Approximate values from a learned model for materials that may not exist.

## Mn6FeZnN2(101) (No. 123)
ML-r²SCAN results
workfunction: 4.1 eV

## Cs3Tl3MgBr8 (No. 4)
ML-r2SCAN+rVV10 results
estimated energy gap: 3.6 eV

## amorphous 89.5GeO2·5.3Ta2O5·5.3TiO2
ML-r²SCAN results
remark: a learned potential made the glass
energy of formation (E_form): -2.2 eV atom⁻¹

## Fm-3m Al(111) on R3c BaB2O4(11-20)
ML-r2SCAN+rVV10 results
remark: this method failed a lab check
interfacial work of separation: 0.6 J m-2